Estimates, from a fitted model

ML-estimated band gap energy [eV]:
Al0.06Ga0.94S0.99 is 2.6
BaSiS3 is 4.1
CsK5O3 (P42/mnm) is 2.5
Ba2In2Cu2Ti2O11 is 2.1
CsEu0.9Sn0.1Br3 is 2.7
AgNd(PSe3)2 is 1.9
Ti0.9Mn0.1O2 (P42/mnm) is 2.7
RbAg5Te3 (P42/mnm) is 0.62
ZnGe0.06Si0.94P2 is 2.1
SrBiBrTe2 (Cmcm) is 0.68
Na3OBr0.95Cl0.05 is 3.5
BaZrS1.05Se1.95 is 1.4
Fe1.1Mo0.03SbV0.97 is 0.35
Rb2NaBiCl6 is 3.2
LiEuO2 is 3.5
TmNa6C5O7 is 4.4
Sr3PN is 1.3
Li8Fe2O7 (P21/c) is 3.1
NiC2O2 is 2.6
Cu2Hg0.9Zn0.1GeS4 is 1.4
Rb2Sn2I3Br7 is 2.4
CrFe0.99Ca0.01O3 is 1.7
CdS0.8Te0.2 is 1.9
Ba2Li2CoSe2O2 is 2.0
Rb2KAs3Se6 is 1.8
B0.8Al0.2Sb is 1.3
Rb0.98Cs0.02YbS2 (R-3m) is 2.8
Cd(SH)2 is 3.6
CsI0.03Br0.97 is 6.9
OTe is 2.2
MgH2C2IN3 is 4.3
Cu2Zn0.6Cd0.4SnS4 is 1.4